Estimates for ideal, clean interfaces

Within ML-r2SCAN+rVV10, Im-3m Ir3Ge7(110) on F-43m GaN(110) (remark: this method failed a lab check: work of separation) is found to have a work of separation of 2 J/m².